compound  space group  theory  average interband dielectric loss factor ε″ over the 800–2500 nm band
WMnB4  Immm, orthorhombic  ML-r²SCAN  43
Sr3Mg4AlCo2Pt12  Cm  ML-r²SCAN  42